Values estimated by a neural network for real and hypothetical materials:

[an ML model of a learned potential] amorphous Sr45Mg33Si22 oxide: dens. = 3.70 g/cc
[ML-r²SCAN+U] BeKCl₃ (space group P6₃/mmc, no. 194): electron effective mass = 0.45 m_0
[ML-r²SCAN on a learned potential's paths] GaErO₃ (space group R-3c, no. 167), Er vacancy migration, ion charge: 3, path: the easiest: migration energy barrier = 3.10 eV
[ML-r²SCAN+rVV10] film of trigonal MgBr₂(0001) on tetragonal SnS(001), lattice match 2 (remark: this method failed a lab check): work of separation = 0.20 J m-2